TaNiAl3 [Cmmm], migration of the Al vacancy, path: the easiest | ML-r2SCAN on a learned potential's paths | migration barrier 0.58 eV
ZnFeAg2Pd [I4/mmm], migration of the Pd vacancy, path: the easiest | ML-r2SCAN on a learned potential's paths | migration barrier 1.19 eV
Li2AsVO6 [R3], diffusion of interstitial Li, ion charge: 1, path: the easiest | ML-r2SCAN on a learned potential's paths | migration barrier 0.48 eV
magnesium silicon diphosphide (MgSiP2) [I-42d], diffusion of interstitial Mg, ion charge: 2, path: the easiest | ML-HSE06 on a learned potential's paths | migration barrier 0.32 eV
Ba2AlTaO6 [Fm-3m], Ba migration by the interstitial mechanism, charge: 2, path: the easiest | ML-HSE06 on a learned potential's paths | migration barrier 0.74 eV
Hf8In4N5 [R-3m], diffusion of interstitial N, path: the easiest | ML-r2SCAN on a learned potential's paths | migration barrier 1.32 eV
Mn5Ge [P21/m], Ge migration by the vacancy mechanism, path: the easiest | ML-r2SCAN on a learned potential's paths | migration barrier 0.95 eV
Mg2Ga2SeS4 [P-3m1], Mg migration by the interstitial mechanism, charge: 2, path: the easiest | ML-HSE06 on a learned potential's paths | migration barrier 0.82 eV
CdMg7S8 [F-43m], diffusion of interstitial S, path: the easiest | ML-r2SCAN on a learned potential's paths | migration barrier 0.65 eV
NdFe2B2 [I4/mmm], migration of the B vacancy, path: the easiest | ML-r2SCAN on a learned potential's paths | migration barrier 3.26 eV
Hf2Zn3GeO9 [P-1], migration of the Zn vacancy, ion charge: 2, path: the easiest | ML-r2SCAN on a learned potential's paths | migration barrier 1.03 eV
BeSi3As2 [I-4m2], diffusion of interstitial Be, ion charge: 3, path: the easiest | ML-r2SCAN on a learned potential's paths | migration barrier 0.41 eV